Formula & Symmetry & Functional & Strongest infrared line [cm-1] \\
\hline
LaNiOS & No. 129 & ML-r²SCAN & 289 \\
calcium nitride chloride & No. 166 & ML-r²SCAN+rVV10 and r²SCAN & 336 \\
potassium calcium hafnium fluoride (K2CaHfF8) & No. 82 & ML-r²SCAN & 381 \\
magnesium ruthenium oxide (Mg2RuO4) & No. 91 & ML-r²SCAN and PBEsol+U & 499 \\
GdAl3In6Si2O19 & No. 1 & ML-r²SCAN & 713 \\
LiCa2SbTe5Se4 & Cmc21 & ML-r²SCAN & 151 \\
silver zinc gallium sulfide (AgZn3GaS5) & No. 1 & ML-r²SCAN & 284 \\
K3Er(PO4)2 & No. 164 & ML-r²SCAN & 1023 \\
Ti4Mn5CoSb2O20 & No. 148 & ML-r²SCAN+U and HSE06 & 419 \\
cesium silver sulfide (CsAg3S2) & No. 12 & ML-r²SCAN & 155 \\
In4Ge3Bi2Se7 & No. 122 & ML-r²SCAN+rVV10 and r²SCAN & 155 \\
NaH10C10P2O2I & No. 5 & ML-r²SCAN+rVV10 and r²SCAN & 1851 \\
barium rhenium vanadium oxide (BaReV2O8) & No. 12 & ML-r²SCAN+U and HSE06 & 719 \\
La3InO6 & P2/m & ML-r²SCAN & 231 \\
BaMg4TaCrN7 & No. 31 & ML-r²SCAN & 732 \\
NbSbO5 & C2/c & ML-r²SCAN & 681 \\
InSe2 & C2/m & ML-r²SCAN+rVV10 and r²SCAN & 139 \\
SrB2O2(OH)4 & C2/c & ML-r²SCAN & 2652 \\
potassium lithium beryllium hydride (KLiBeH4) & No. 173 & ML-r²SCAN & 1271 \\
Ga2GeTe2 & No. 156 & ML-r²SCAN+rVV10 and r²SCAN & 188 \\
cesium manganese palladium fluoride (Cs3Mn2Pd4F15) & No. 74 & ML-r²SCAN & 500 \\
gadolinium molybdenum oxide (Gd2Mo2O7) & No. 88 & ML-r²SCAN+U and HSE06 & 417 \\
strontium beryllium cobalt oxide (Sr2BeCoO6) & No. 62 & ML-r²SCAN & 708 \\
Cd2SiTeSe3 & P21 & ML-r²SCAN & 411 \\